Rough figures, taken from calculations and perturbed at random

compound & symmetry & case & functional & remark & result \\
\hline
wurtzite GaN & P63mc & Zn_Ga-Ga_i complex & approximate HSE06 & Zn_Ga–Ga_i(0) has rearranged away from the named sites & neutral complex dissociation energy 3.7 eV \\
α-Al2O3 & R-3c & H_i-H_i pair & approximate HSE06 & - & neutral-state association energy 4.02 eV \\
hafnon, HfSiO4 & - & Br interstitial with charge -1 & approximate HSE06 & In r2SCAN a form with the displaced host atom further from the guest, or the host further rearranged, lies up to 1.1 eV below the lowest compact form & migration barrier (along [0 0 1]) 0.4 eV \\
beta-Ga2O3 & C2/m & complex of substitutional S on the O site and a single Ga interstitial at nearest-neighbour separation & approximate HSE06 & - & binding energy (positive if they attract) (between neutral defects) -0.45 eV \\
MgO & - & interstitial Ag, q = +1, rock-salt & approximate r2SCAN & - & migration barrier (in all three dimensions) 0.18 eV \\
zinc-blende GaAs & - & complex of beryllium on the gallium site and a lithium atom at an interstitial site & approximate HSE06 & - & binding energy with pair and constituents neutral 1.58 eV \\
monoclinic HfO2 & P21/c & F atom at an interstitial site beside Sc substituting for Hf & approximate HSE06 & Sc_Hf–F_i(0) can rearrange into a lower defect; the host may rearrange around Sc_Hf–F_i(0); Sc_Hf–F_i can rearrange into a lower defect; the host may rearrange around Sc_Hf(+1); F_i(+1) can rearrange into a lower defect; F_i can rearrange into a lower defect & binding energy (positive if they attract) (Fermi level at the host's own trapped hole's level) 0.13 eV \\
4H-SiC & - & nitrogen atom at an interstitial site beside a fluorine atom occupying a carbon site & approximate HSE06 & F_C–N_i(+2) can rearrange into a lower defect; F_C–N_i can rearrange into a lower defect; N_i can rearrange into a lower defect & Fermi-level-dependent binding energy at the valence band's top 0.65 eV \\
cuprite Cu2O & - & Cu monovacancy immediately neighbouring substitutional N on the O site & approximate HSE06 & - & binding energy (positive if they attract) (Fermi level at the conduction band's bottom) -1.83 eV \\
wurtzite AlN & - & complex of a vacant aluminum site and a missing nitrogen atom & approximate HSE06 & v_Al can rearrange into a lower defect & charge-conserving binding energy for v_Al(0) + v_N(+1) → v_Al–v_N(+1) 2.59 eV \\
cubic BN & - & C on B's site next to O on N's site & approximate HSE06 & C_B–O_N(-3) has rearranged away from the named sites; some electrons of C_B–O_N(-3) may be the host's own & pair binding energy at total charge -3 2.52 eV \\
Au & Fm-3m & platinum migration by the vacancy mechanism, fcc, on Au's site, paired with a vacancy of Au & approximate r2SCAN & - & long-range migration barrier (in all three dimensions) 1.47 eV \\
Hf0.5Zr0.5O2 in hafnia's polar orthorhombic form, with Hf and Zr in alternate (001) planes & - & Sc_Hf-V_O complex & approximate HSE06 & - & complex binding energy, Sc_Hf(0) + v_O(+2) → Sc_Hf–v_O(+2) 0.81 eV \\
zinc-blende ZnS & F-43m & Zn vacancy & approximate HSE06 & - & 0/-2 ionization level above the VBM 0.96 eV \\
germanium & - & complex of Si at a site normally held by Ge and an interstitial Li atom at nearest-neighbour separation & approximate HSE06 & - & binding energy evaluated at the conduction band's bottom 0.05 eV \\
SrTiO3 & I4/mcm & Ta in interstitial configuration in charge state +5, tetragonal & approximate r2SCAN & - & hopping barrier for long-range diffusion (in all three dimensions) 3.92 eV \\
ZB InP & - & complex of a vacancy on the P sublattice and a vacancy left by a missing In atom at nearest-neighbour separation & approximate HSE06 & v_In can rearrange into a lower defect & binding energy (Fermi level at the conduction band's bottom) 1.42 eV \\
bixbyite Sc2O3 & - & empty O lattice site paired with H at an interstitial site at nearest-neighbour distance & approximate HSE06 & the atom fills the vacancy & transition level above valence band (0/-1) 5 eV \\
wurtzite ZnO & - & +2 state of Ge in interstitial configuration & approximate r2SCAN & In r2SCAN a form with the displaced host atom further from the guest, or the host further rearranged, lies up to 0.3 eV below the lowest compact form & diffusion barrier (within the (0 0 1) plane) 1.05 eV \\
crystalline InGaZnO4, with Ga and Zn ordered in rows & - & Mg on the Zn sublattice as a nearest neighbour of the Ga_Zn substitutional defect & approximate HSE06 & - & pair binding energy (Ga_Zn(+1) + Mg_Zn(0) → Ga_Zn–Mg_Zn(+1)) 0.03 eV \\
zinc-blende CdTe & - & As on Te's site next to a vacancy of Cd & approximate HSE06 & As_Te–v_Cd(+3) can rearrange into a lower defect; As_Te–v_Cd(+2) can rearrange into a lower defect; As_Te–v_Cd can rearrange into a lower defect & transition level below conduction band (+3/+2) 1.14 eV \\
Si & Fd-3m & 0 state of substitutional Sn on the Si sublattice diffusing with a Si vacancy, diamond-cubic & approximate r2SCAN & In r2SCAN, at the lowest form, the triplet lies only +0.04 eV from the closed shell before it relaxes, and it has a path only in the smaller cell & migration energy (in all three dimensions) 2.03 eV \\
diamond (C) & - & N on the C site next to P at a C site & approximate HSE06 & - & complex binding energy, N_C(0) + P_C(+1) → N_C–P_C(+1) 0.64 eV \\
BAs & - & interstitial S atoms in the 0 charge state, zinc-blende & approximate r2SCAN & - & rate-limiting migration barrier (in all three dimensions) 0.73 eV \\